Approximate values from a learned model for materials that may not exist (not simulated directly)

When La₂Mg₄IrAu (No. 38) is calculated with ML-DFT (r2SCAN), the imaginary relative permittivity (2nk) at 633 nm is 21.7.
When ordered CaGa₀.₅In₃.₅ (No. 99) is calculated with ML-DFT (r2SCAN), the imaginary relative permittivity (2nk) at 633 nm is 32.8.
When Hf₂Zr₃Mg₃ (No. 71) is calculated with ML-DFT (r2SCAN), the imaginary relative permittivity (2nk) at 633 nm is 23.7.
When Cu₆Ru₅In (No. 71) is calculated with ML-DFT (r2SCAN), the imaginary relative permittivity (2nk) at 633 nm is 28.6.
We ran ML-DFT (r2SCAN) on La₂Ga₂Ni₂SnSbPt₂ (No. 139) and found that its imaginary relative permittivity (2nk) at 633 nm is 15.1.
When Hf2IrPtC (P4/mmm) is calculated with ML-DFT (r2SCAN), the imaginary relative permittivity (2nk) at 633 nm is 14.6.
When Rh₇Sb (No. 225) is calculated with ML-DFT (r2SCAN), the imaginary relative permittivity (2nk) at 633 nm is 30.6.
When V₂WNb (No. 216) is calculated with ML-DFT (r2SCAN), the imaginary relative permittivity (2nk) at 633 nm is 24.8.
When HfTi₄Ni₁₅Pd₆Rh₁₁ (No. 63) is calculated with ML-DFT (r2SCAN), the imaginary relative permittivity (2nk) at 633 nm is 33.1.
When SrAg₃S₃ (No. 148) is calculated with ML-DFT (r2SCAN), the imaginary relative permittivity (2nk) at 633 nm is 0.4.
When Ta₃Ge₂Os₂PtW₆C₉ (No. 8) is calculated with ML-DFT (r2SCAN), the imaginary relative permittivity (2nk) at 633 nm is 22.0.
When SrIn3Al (I4mm) is calculated with ML-DFT (r2SCAN), the imaginary relative permittivity (2nk) at 633 nm is 30.9.
We ran ML-DFT (r2SCAN) on MgAg2ZnGa2 (P21/m) and found that its imaginary relative permittivity (2nk) at 633 nm is 30.6.
We ran ML-DFT (r2SCAN) on CaLi₂Al₉ (No. 191) and found that its imaginary relative permittivity (2nk) at 633 nm is 30.0.
We ran ML-DFT (r2SCAN) on Hf₂MnAu (No. 123) and found that its imaginary relative permittivity (2nk) at 633 nm is 16.3.
We ran ML-DFT (r2SCAN) on Ru5RhAl6 (Immm) and found that its imaginary relative permittivity (2nk) at 633 nm is 4.4.
We ran ML-DFT (r2SCAN) on LaTaNi₆ (No. 123) and found that its imaginary relative permittivity (2nk) at 633 nm is 34.6.
When D022 NbGa₃ is calculated with ML-DFT (r2SCAN), the imaginary relative permittivity (2nk) at 633 nm is 23.1.
When BaMg₃Fe₃Ge₈Ru (No. 63) is calculated with ML-r2SCAN+rVV10, the imaginary relative permittivity (2nk) at 633 nm is 23.5.
We ran ML-DFT (r2SCAN) on Mg12Si2Pd5Rh5 (P-6) and found that its imaginary relative permittivity (2nk) at 633 nm is 16.0.
We ran ML-DFT (r2SCAN) on Mg4Nb2Cu4Ni2Sn3 (P63/mmc) and found that its imaginary relative permittivity (2nk) at 633 nm is 20.2.
We ran ML-DFT (r2SCAN) on TaVCr (No. 74) and found that its imaginary relative permittivity (2nk) at 633 nm is 43.0.
When Ca₂AuSb₂ (No. 12) is calculated with ML-DFT (r2SCAN), the imaginary relative permittivity (2nk) at 633 nm is 15.7.
We ran ML-DFT (r2SCAN) on SrIn₂Pd₃ (No. 123) and found that its imaginary relative permittivity (2nk) at 633 nm is 9.5.
When Ag2NiZn7 (Cm) is calculated with ML-DFT (r2SCAN), the imaginary relative permittivity (2nk) at 633 nm is 18.6.
When HfPt₆Te (No. 123) is calculated with ML-DFT (r2SCAN), the imaginary relative permittivity (2nk) at 633 nm is 25.8.
We ran ML-DFT (r2SCAN) on NbVAg₄ (No. 216) and found that its imaginary relative permittivity (2nk) at 633 nm is 23.2.
When ordered Rh₂Mg₀.₅Zn₀.₅Ga (No. 123) is calculated with ML-DFT (r2SCAN), the imaginary relative permittivity (2nk) at 633 nm is 16.2.
We ran ML-DFT (r2SCAN) on TiRhPd (P63/mmc) and found that its imaginary relative permittivity (2nk) at 633 nm is 36.5.
We ran ML-DFT (r2SCAN) on Au7GeBi2 (P-4m2) and found that its imaginary relative permittivity (2nk) at 633 nm is 22.5.
We ran ML-DFT (r2SCAN) on Sr₂PdPt₃Sn₄ (No. 146) and found that its imaginary relative permittivity (2nk) at 633 nm is 13.0.
We ran ML-DFT (r2SCAN) on Sn13W3 (Amm2) and found that its imaginary relative permittivity (2nk) at 633 nm is 31.6.